# Properties predicted by machine learning for possibly hypothetical materials (not first-principles results)

Q: What does ML-DFT-r2SCAN give for Zn3In4CoN7 in No. 119?
A: The cell volume per atom is 13.5 Å^3/atom.

Task: estimate the ML-DFT-r2SCAN result for HgScIO6 in No. 1.
Answer: IR intensity of the most intense mode 1054 km/mol

Task: estimate the ML-DFT-r2SCAN result for Ta2WCu9 in No. 123 (remark: probably metallic, and in good metals electrons carry most of the heat).
Answer: minimum lattice thermal conductivity κ_min 0.95 W m-1 K-1

Q: What does ML-r2SCAN+SOC give for Ga22H40N2O4 in P-1?
A: The energy separation of the spin-split valence bands is 0.00 meV.

Task: estimate the ML-r2SCAN+rVV10 result for ZnAu2SnTe2S2 in No. 5.
Answer: density ρ 7.06 g/cc

Q: What does ML-DFT-r2SCAN give for KHgRhF6 in No. 149?
A: The cell volume per atom is 17.2 Å^3/atom.

Q: What does ML-r2SCAN+U give for ZrTiVO6 in No. 19?
A: The E(lowest non-FM order) − E(FM) is 1 meV per magnetic atom.

Task: estimate the ML-DFT-HSE06 result for NaCa2ReO6 in No. 225.
Answer: electronic contribution to the polarizability 14.3 Å³ per formula unit

Task: estimate the ML-DFT-r2SCAN result for BaCaSc3Hg2PtAu in No. 26.
Answer: DOS at E_F with SOC 0.71 per eV per atom

Q: What does ML-r2SCAN+rVV10 give for Sr21LiGe7Bi7As in No. 1 (evaluated at temperature T = 300 K)?
A: The lattice thermal diffusivity α_L is 0.58 mm²/s.

Q: What does ML-r2SCAN+U give for NpMnTl2Br4F4 in P-1?
A: The spontaneous magnetization is 0.266 T.

Q: What does ML-DFT-r2SCAN give for SrMg2GaSi in No. 107?
A: The CIELAB lightness L* is 77.1.

Q: What does ML-DFT-r2SCAN give for Ba3ScIn12 in No. 123?
A: The interband part of Im ε(ω) at a photon energy of 0.5 eV is 99.

Task: estimate the ML-DFT-r2SCAN result for BiZr6S8 in No. 148.
Answer: lowest bulk plasmon energy 19.9 eV

Q: What does ML-r2SCAN with HSE06 band edges give for Co on the Li site (Co_{Li}) in trilithium borate in No. 14 (in the growth limit that most favours this defect) (remark: further charges may be stable)?
A: The defect formation energy of the 0 charge state for E_F at the valence band edge is 2.02 eV.

Q: What does ML-DFT-r2SCAN give for Tl2(TaO3)3 in No. 2?
A: The valence-band separation E_v1 − E_v2 is 0.113 eV.